Machine-learning estimates, not calculations

formula, symmetry, case, theory, remark, result
rhombohedral perovskite LaAlO3, -, gallium-on-aluminum substitution paired with a tin-on-lanthanum substitution, estimated HSE06, -, "binding energy Eb (EF at midgap, isolated defects minus complex) 0.11 eV"
CuAu-I ordered InGaAs2, -, "aluminum-on-indium substitution paired with a magnesium-on-gallium substitution, an ordered alloy", ML-estimated HSE06, -, "binding energy Eb ((Al_In–Mg_Ga)′ formed from Al_In^{×} + Mg_Ga′, isolated defects minus complex) 0 eV"
ZnSe, -, boron-on-zinc substitution paired with a selenium self-interstitial, ML-predicted HSE06, -, "binding energy Eb ((B_Zn–Se_i)′ formed from B_Zn′ + Se_i^{×}, isolated defects minus complex) 1.12 eV"
HfO2, "Pca2_1, No. 29", copper-on-hafnium substitution paired with a copper interstitial defect, ML-estimated HSE06, shallow levels aren't counted, (-/2-) CTL above the VBM 3.15 eV
monoclinic ZrO2, -, silicon-on-zirconium substitution paired with a zinc-on-zirconium substitution, estimated HSE06, shallow levels aren't counted, (2-/3-) CTL above the VBM 5.13 eV
quartz (SiO2), "P3_221, No. 154", gallium-on-silicon substitution paired with a strontium-on-silicon substitution, ML-predicted HSE06, -, "binding energy Eb ((Ga_Si–Sr_Si)^{×} formed from Ga_Si^{×} + Sr_Si^{×}, isolated defects minus complex) 1.95 eV"
beta-Si3N4, -, magnesium-on-silicon substitution paired with a zirconium-on-silicon substitution, ML-predicted HSE06, -, "binding energy Eb ((Mg_Si–Zr_Si)^{•} formed from Mg_Si^{×} + Zr_Si^{×} + h⁺, isolated defects minus complex) 0.71 eV"
HfSiO4, I41/amd, Mo on Si's site next to Y on Hf's site, ML-HSE06, -, "binding energy Eb (EF at the VBM, isolated defects minus complex) 0.44 eV"
α-quartz GeO2, -, "strontium interstitial migration, +2 charge state", surrogate HSE06, -, migration barrier 0.47 eV
C, Fd-3m, B on C's site next to interstitial F, ML-HSE06, -, "binding energy Eb ((B_C–F_i)′′ formed from B_C′ + F_i′, isolated defects minus complex) -1.4 eV"
HfZrO4, "Pc, No. 7", "silver-on-zirconium substitution paired with an iron-on-hafnium substitution, an ordered alloy", surrogate HSE06, shallow levels aren't counted, (3-/4-) CTL below the CBM 3.38 eV
GaN, -, lithium-on-gallium substitution paired with a vanadium interstitial defect, estimated HSE06, -, "binding energy Eb ((Li_Ga–vanadium_i)′ formed from Li_Ga′′ + vanadium_i^{•}, isolated defects minus complex) 2.26 eV"
Si, -, manganese interstitial defect paired with a sodium interstitial defect, surrogate HSE06, -, "binding energy Eb (neutral pair from neutral constituents, isolated defects minus complex) 0.35 eV"
zinc-blende GaAs, F-43m, interstitial F next to interstitial Na, estimated HSE06, -, "binding energy Eb ((F_i–Na_i)^{×} formed from F_i′ + Na_i^{•}, isolated defects minus complex) 0.53 eV"
ZnTe, -, "tungsten interstitial migration, +2 charge state", ML-predicted r²SCAN, -, migration barrier 1.25 eV
cubic Sc2O3, "Ia-3, No. 206", manganese-on-scandium substitution paired with a nitrogen-on-oxygen substitution, ML-estimated HSE06, -, "binding energy Eb ((Mn_Sc–N_O)^{•••••} formed from Mn_Sc^{•} + N_O^{••••}, isolated defects minus complex) -0.45 eV"
wurtzite BeO, -, "platinum interstitial migration, neutral", surrogate r²SCAN, -, migration barrier 1.02 eV
2H-WS2, -, tungsten-site vacancy paired with a lithium interstitial defect, surrogate HSE06, shallow levels aren't counted, (-/2-) CTL below the CBM 0.73 eV
4H-SiC, -, "indium interstitial migration, +3 charge state", ML-r²SCAN, -, migration barrier 2.24 eV
anatase TiO2, I41/amd, Zn on Ti's site next to interstitial Ni, ML-estimated HSE06, -, "binding energy Eb ((Zn_Ti–Ni_i)^{•••} formed from Zn_Ti^{•} + Ni_i^{••}, isolated defects minus complex) 0.39 eV"
BAs, F-43m, "Ni migration by the vacancy mechanism, zinc-blende, on B's site, paired with a vacancy of B, charge +1", surrogate HSE06, -, migration barrier 3.55 eV
tetragonal SnO, -, fluorine-on-oxygen substitution paired with a chromium interstitial defect, ML-HSE06, -, "binding energy Eb ((F_O–Cr_i)^{••} formed from F_O^{•} + Cr_i^{•}, isolated defects minus complex) -0.15 eV"
AlN, -, scandium-on-aluminum substitution paired with a cobalt interstitial defect, ML-estimated HSE06, -, "binding energy Eb ((Sc_Al–Co_i)^{•••} formed from Sc_Al^{×} + Co_i^{•••}, isolated defects minus complex) 0.15 eV"
bixbyite In2O3, "Ia-3, No. 206", beryllium-on-indium substitution paired with a gallium-on-indium substitution, ML-estimated HSE06, -, "binding energy Eb ((Be_In–Ga_In)^{•} formed from Be_In^{•} + Ga_In^{×}, isolated defects minus complex) 0.23 eV"